Estimates for ideal, clean interfaces

According to ML-r2SCAN+rVV10, a film of P6/mmm YB2(11-20) on P-6m2 LiPd(10-11) has a work of separation of 2.36 J/m^2.
According to ML-r2SCAN+rVV10, Pnma Ni2Si(100) on C2/c YNbO4(010) (remark: this method failed a lab check: work of separation) has a work of separation of 1.3 J/m^2.
At the ML-r2SCAN+rVV10 level, a film of R-3m Bi3Se4(0001) on I4/mmm Bi2O2Se(112) (remark: this method failed a lab check: work of separation) shows a work of separation of 0.31 J/m^2.
At the ML-r2SCAN+rVV10 level, a film of Pm-3m TmTl(110) on Pnma NiSi(001) shows a work of separation of 2.61 J/m^2.
According to ML-r2SCAN+rVV10, a film of Fm-3m Au(111) on I4/mcm Ta5Si3(110) has a work of separation of 3.53 J/m^2.
According to ML-r2SCAN+rVV10, a film of Pnnm FeAs2(010) on I-42d CuInTe2(110) has a work of separation of 0.61 J/m^2.
At the ML-r2SCAN+rVV10 level, Cu3Au(111) on Al-ended Ti2AlC(0001) (211 MAX structure) (remark: this method has passed no lab check, and failed one on pairs that react) shows a work of separation of 3.07 J/m^2.
At the ML-r2SCAN+rVV10 level, F-43m ZnSe(100) on P-43m Cu3TaS4(110) shows a work of separation of 0.62 J/m^2.
At the ML-r2SCAN+rVV10 level, Im-3m K(110) on P-3m1 PtTe2(0001) shows a work of separation of 0.87 J/m^2.
At the ML-r2SCAN+rVV10 level, a film of Fd-3m MgCu2(111) on P-3m1 Ta2C(0001) shows a work of separation of 4.18 J/m^2.
At the ML-r2SCAN+rVV10 level, Fm-3m Cu(100) on I4/m Nb5Te4(110) shows a work of separation of 1.53 J/m^2.
At the ML-r2SCAN+rVV10 level, a film of Pm-3m SrTiO3(100) on Cmc2_1 SrBi2Ta2O9(100) shows a work of separation of 1.92 J/m^2.